ML-DFT-r2SCAN gives the (10-10) face of Ac1 Ga1 S3 [P61, no. 169] a surface energy of 0.53 J/m2.
ML-DFT-r2SCAN gives the (001) face of Cd4 La1 Mg8 [I4/mmm, no. 139] a surface energy of 0.88 J/m2.
ML-DFT-r2SCAN predicts that the (10-10) face of Ag1 Au2 Mn5 O13 [P31c, no. 159] has a surface energy of 1.08 J/m2.
ML-DFT-PBEsol gives the (311) surface of VAlPt2 [Fm-3m] a surface energy of 1.78 J/m2.
ML-r2SCAN+rVV10 gives the (102) face of Bi4 Ca1 In2 Sn1 [I-42m, no. 121] a surface energy of 0.43 J/m2.
ML-DFT-r2SCAN gives the (0001) face of Ir1 Pd2 Te6 [P-31m, no. 162] a surface energy of 0.26 J/m2.
ML-DFT-r2SCAN predicts that the (102) face of B4 Co3 Ni1 [Pm, no. 6] has a surface energy of 2.22 J/m2.
ML-DFT-r2SCAN gives the (10-1) face of Li2 Mg3 Na1 P3 [P21, no. 4] a surface energy of 0.68 J/m2.
ML-DFT-r2SCAN gives the (110) face of Fe5 Ga1 [C2/m, no. 12] a surface energy of 2.34 J/m2.
ML-DFT-r2SCAN gives the (11-28) face of C2 Cu1 Zr4 [P63/mmc, no. 194] a surface energy of 1.83 J/m2.
ML-r2SCAN+U predicts that the (121) surface of Sr2MnPoO6 [I4/m] has a surface energy of 0.85 J/m2.
ML-r2SCAN+rVV10 gives the (011) face of F2 I1 Rb1 Zn1 [Cmcm, no. 63] a surface energy of 0.27 J/m2.
ML-DFT-r2SCAN predicts that the (101) face of Nb1 Si1 Ti1 [I4/mmm, no. 139] has a surface energy of 2.57 J/m2.
ML-DFT-r2SCAN gives the (01-18) face of C11 Pt3 Si4 Zr12 [R-3m, no. 166] a surface energy of 1.73 J/m2.
ML-DFT-r2SCAN predicts that the (010) surface of La2Ru2Al [Cmce] has a surface energy of 0.92 J/m2.
ML-DFT-r2SCAN predicts that the (101) face of As3 Be2 P1 Si2 [C2, no. 5] has a surface energy of 1.11 J/m2.